At the ML-DFT-r2SCAN level, monoclinic ScP3O9 (scandium metaphosphate) (C2/m) shows an energy separation ΔE to the next valence band of 0.004 eV.

At the ML-DFT-r2SCAN level, Rb2TiO2S (Cmcm) shows an energy separation ΔE to the next valence band of 0.176 eV.

According to ML-DFT-r2SCAN, rhombohedral RbK2Al3F12 (R-3m) has an energy separation ΔE to the next valence band of 0.000 eV.

According to ML-r²SCAN+rVV10, rhombohedral C11H11N5Au5 (R32) has an energy separation ΔE to the next valence band of 0.177 eV.

According to ML-DFT-r2SCAN, rhombohedral K4Na12Th2Ti3Si9O36 (R-3m) has an energy separation ΔE to the next valence band of 0.002 eV.

At the ML-r²SCAN+rVV10 level, Cs12Rb3Na3Sr2PaP9 (C2) shows an energy separation ΔE to the next valence band of 0.031 eV.

According to ML-DFT-r2SCAN, monoclinic SrYScF8 (C2/m) has an energy separation ΔE to the next valence band of 0.009 eV.

According to ML-r²SCAN+rVV10, orthorhombic CsZnScSe2S (Cmcm) has an energy separation ΔE to the next valence band of 0.056 eV.

According to ML-DFT-r2SCAN, tetragonal Ba8In2WO14 (I4mm) has an energy separation ΔE to the next valence band of 0.022 eV.

According to ML-r²SCAN+rVV10, triclinic C7H16P2O4S (P-1) has an energy separation ΔE to the next valence band of 0.051 eV.

According to ML-r²SCAN+rVV10, monoclinic KTlZrTe3 (P21/m) has an energy separation ΔE to the next valence band of 0.272 eV.

According to ML-r²SCAN+rVV10, triclinic TaOF3 (tantalum oxide trifluoride) (P-1) has an energy separation ΔE to the next valence band of 0.026 eV.

According to ML-DFT-r2SCAN, triclinic ZnAl2SnO6 (P1) has an energy separation ΔE to the next valence band of 0.060 eV.

According to ML-DFT-r2SCAN, monoclinic Y(NO3)3 (yttrium(III) nitrate) (Cc) has an energy separation ΔE to the next valence band of 0.002 eV.

At the ML-DFT-r2SCAN level, BaAgSeF (P4/nmm) shows an energy separation ΔE to the next valence band of 0.000 eV.

At the ML-DFT-r2SCAN level, monoclinic Sr2InTaO6 (C2/m) shows an energy separation ΔE to the next valence band of 0.013 eV.

According to ML-DFT-r2SCAN, triclinic Sr(AsF6)F (P-1) has an energy separation ΔE to the next valence band of 0.133 eV.

According to ML-r²SCAN+rVV10, tetragonal HgGaAlSe4 (I-4) has an energy separation ΔE to the next valence band of 0.000 eV.

According to ML-r²SCAN+rVV10, monoclinic C6H11N3O3 (P21) has an energy separation ΔE to the next valence band of 0.001 eV.

At the ML-DFT-r2SCAN level, NaCaVO4 (P-1) shows an energy separation ΔE to the next valence band of 0.004 eV.

According to ML-r²SCAN+rVV10, Hg5O4(OH)2 (P-3m1) has an energy separation ΔE to the next valence band of 0.006 eV.

At the ML-r²SCAN+rVV10 level, trigonal ordered Cs1.5Na0.5WS4 (P-3m1) shows an energy separation ΔE to the next valence band of 0.001 eV.

At the ML-DFT-r2SCAN level, tetragonal Ba3ZrTa4O15 (P4bm) shows an energy separation ΔE to the next valence band of 0.005 eV.

According to ML-DFT-r2SCAN, Li4RaN2 (I41/amd) has an energy separation ΔE to the next valence band of 0.006 eV.

At the ML-r²SCAN+rVV10 level, orthorhombic LiAuS (Fddd) shows an energy separation ΔE to the next valence band of 0.083 eV.

According to ML-r²SCAN+rVV10, monoclinic ZrCuAg4AsS7 (P21/m) has an energy separation ΔE to the next valence band of 0.033 eV.

At the ML-r²SCAN+rVV10 level, orthorhombic C8H7Te9Nd (Aem2) shows an energy separation ΔE to the next valence band of 0.074 eV.

According to ML-r²SCAN+rVV10, orthorhombic Tl2PdI3Br (Amm2) has an energy separation ΔE to the next valence band of 0.354 eV.

At the ML-r²SCAN+rVV10 level, La4PaSb9Se20 (P4/n) shows an energy separation ΔE to the next valence band of 0.003 eV.

At the ML-DFT-r2SCAN level, tetragonal Li2TiN2 (P42/nmc) shows an energy separation ΔE to the next valence band of 0.072 eV.

At the ML-DFT-r2SCAN level, monoclinic Ac3Lu5Si15N28 (P21/c) shows an energy separation ΔE to the next valence band of 0.007 eV.

According to ML-r²SCAN+rVV10, orthorhombic MgSb2Se4 (Cmc21) has an energy separation ΔE to the next valence band of 0.142 eV.